According to ML-r2SCAN, the (102) facet of RuAuAl2 (#123) has a work function φ of 4.87 eV.
At the ML-r2SCAN level, the (11-22) facet of Hf2CdB3 (#164) shows a work function φ of 3.98 eV.
At the ML-r2SCAN level, the (111) facet of Ti6IrCu (#99) shows a work function φ of 3.69 eV.
According to ML-r2SCAN, the (11-20) surface of MgBeGa2 (P3) has a work function φ of 4.14 eV.
According to ML-r2SCAN, the (190) surface of Zr2NiPt3Zn3 (Cmcm) has a work function φ of 4.27 eV.
At the ML-r2SCAN level, the (112) facet of Zr3Si (#139) shows a work function φ of 3.92 eV.
According to ML-r2SCAN, the (100) facet of Sc4VGaSiC (#99) has a work function φ of 3.40 eV.
According to ML-PBEsol, the (110) facet of ZrNi4Pd (#216) has a work function φ of 4.29 eV.